Estimates for ideal, clean interfaces

estimated r2SCAN+rVV10 predicts that a film of hcp Os(0001) on trigonal GaAsO4(0001) (remark: this method failed a lab check: work of separation) has an ideal work of separation of 1.8 J m⁻².
estimated r2SCAN+rVV10 predicts that I-42m Cu2CdSiTe4(103) on Pnma Rb2ZnCl4(001) has an ideal work of separation of 0.3 J m⁻².
estimated r2SCAN+rVV10 predicts that a film of α-MoGe2(001) on cubic InAs(110) (remark: this method failed a lab check: work of separation) has an ideal work of separation of 1.9 J m⁻².
estimated r2SCAN+rVV10 predicts that a film of L10 MnPt(001) on cubic MgS(100) (remark: this method failed a lab check: work of separation) has an ideal work of separation of 1.1 J m⁻².
estimated r2SCAN+rVV10 gives Im-3m Ta(110) on R-3c TeO3(0001) (remark: this method failed a lab check: work of separation) an ideal work of separation of 7 J m⁻².
estimated r2SCAN+rVV10 predicts that a film of orthorhombic TiGe2(010) on cubic Mg2Ge(110) (remark: this method failed a lab check: work of separation) has an ideal work of separation of 1.4 J m⁻².
estimated r2SCAN+rVV10 predicts that Fd-3m LaRu2(100) on C2/m CuAl(001) has an ideal work of separation of 3.2 J m⁻².
estimated r2SCAN+rVV10 gives a film of hexagonal Ti3Se4(10-10) on cubic CoAl(111) an ideal work of separation of 2.7 J m⁻².
estimated r2SCAN+rVV10 gives a film of orthorhombic CuSbS2(001) on orthorhombic AgCu2PS4(010) an ideal work of separation of 0.7 J m⁻².
estimated r2SCAN+rVV10 gives Ca(001) on GaN(10−10) (wurtzite structure) (remark: this method failed its lab check) an ideal work of separation of 2 J m⁻².
estimated r2SCAN+rVV10 predicts that a film of fcc Pt(100) on tetragonal AgInSe2(103) (remark: this method failed a lab check: work of separation) has an ideal work of separation of 2.3 J m⁻².
estimated r2SCAN+rVV10 gives a film of hexagonal Co(0001) on tetragonal InBi(001) an ideal work of separation of 1.3 J m⁻².
estimated r2SCAN+rVV10 predicts that a film of fcc Au(100) on C40 TaGe2(10-11) has an ideal work of separation of 2.5 J m⁻².
estimated r2SCAN+rVV10 predicts that a film of tetragonal Pt3Ge(112) on orthorhombic CaTiO3(001) (remark: this method failed a lab check: work of separation) has an ideal work of separation of 1.3 J m⁻².
estimated r2SCAN+rVV10 predicts that a film of fcc Pt(110) on cubic Co2MnSi(211) has an ideal work of separation of 5 J m⁻².
estimated r2SCAN+rVV10 predicts that Im-3m Na(110) on Pnma Ca3SiO(100) (remark: this method failed a lab check: work of separation) has an ideal work of separation of 0.5 J m⁻².
estimated r2SCAN+rVV10 predicts that a film of cubic Laves phase PrPt2(100) on cubic Si(100) (remark: this method failed a lab check: work of separation) has an ideal work of separation of 3.5 J m⁻².
estimated r2SCAN+rVV10 gives an Al(111)/Ta-terminated Ta2N(10−11) stack (remark: this method has passed no lab check, and failed one on pairs that react) an ideal work of separation of 3.6 J m⁻².
estimated r2SCAN+rVV10 gives a film of orthorhombic PdGe(101) on tetragonal Hf2Ge(211) an ideal work of separation of 3 J m⁻².
estimated r2SCAN+rVV10 predicts that a film of C15 MgCu2(100) on tetragonal Mo2B(001) has an ideal work of separation of 3.3 J m⁻².
estimated r2SCAN+rVV10 predicts that a film of tetragonal FePt(001) on orthorhombic Rb2Se3(010) (remark: this method failed a lab check: work of separation) has an ideal work of separation of 1.9 J m⁻².
estimated r2SCAN+rVV10 predicts that a film of fcc Pt(100) on cubic BaMoO3(111) has an ideal work of separation of 4.1 J m⁻².
estimated r2SCAN+rVV10 gives a film of hexagonal PdTe(0001) on tetragonal Nb4N5(100) an ideal work of separation of 1.9 J m⁻².
estimated r2SCAN+rVV10 predicts that a film of α-Al(110) on hexagonal CaIn2P2(0001) (remark: this method failed a lab check: work of separation) has an ideal work of separation of 1.6 J m⁻².
estimated r2SCAN+rVV10 gives a film of hexagonal TaSi2(10-11) on cubic HoTl(100) an ideal work of separation of 3.2 J m⁻².
estimated r2SCAN+rVV10 predicts that I4/mcm Nb5Si3(110) on P21/m In6S7(001) (remark: this method failed a lab check: work of separation) has an ideal work of separation of 2.8 J m⁻².
estimated r2SCAN+rVV10 predicts that a film of L12 ThRh3(100) on cubic YZn(100) has an ideal work of separation of 4.6 J m⁻².
estimated r2SCAN+rVV10 gives a film of tetragonal Sn(110) on orthorhombic K2PtS2(001) (remark: this method failed a lab check: work of separation) an ideal work of separation of 0.4 J m⁻².
estimated r2SCAN+rVV10 predicts that P63/mcm Sc5Si3(10-10) on I41/amd YSi2(001) has an ideal work of separation of 2.7 J m⁻².
estimated r2SCAN+rVV10 predicts that a K(110)/YAlO3(100) stack (remark: this method failed a lab check: a work of adhesion's change between two substrates) has an ideal work of separation of 0.6 J m⁻².
estimated r2SCAN+rVV10 predicts that a film of rhombohedral KErS2(0001) on tetragonal Pr2O2Te(101) has an ideal work of separation of 1.1 J m⁻².
estimated r2SCAN+rVV10 predicts that a film of rhombohedral Sb(0001) on C40 NbGe2(0001) has an ideal work of separation of 1.1 J m⁻².